Task: estimate the ML-r2SCAN+rVV10 result for Bi₀.₈₄Ta₀.₁₆Ox glass (remark: a learned potential made the glass).
Answer: formation energy -1.68 eV/atom

Q: What does ML-r2SCAN give for non-crystalline W₀.₄P₀.₂₅Ni₀.₂₁B₀.₁₄ (remark: a learned potential made the glass)?
A: The formation energy is -0.07 eV/atom.

Task: estimate the ML-r2SCAN+rVV10 result for Zn₀.₆₁Ti₀.₃₉O₁.₃₉ glass (remark: a learned potential made the glass).
Answer: formation energy -2.42 eV/atom

Q: What does ML-r2SCAN+rVV10 give for amorphous Zr72Hf21Mg7 oxynitride with 59% N (remark: a learned potential made the glass)?
A: The formation energy is -2.43 eV/atom.